Nd₃Al₅O₁₂ garnet, neutral O vacancy (V_O), in the oxygen-rich limit by ML-r2SCAN => formation enthalpy 6.88 eV
C₁₀H₁₀ClNO₃ (P2₁) by ML-HSE06 => estimated Eg 4.25 eV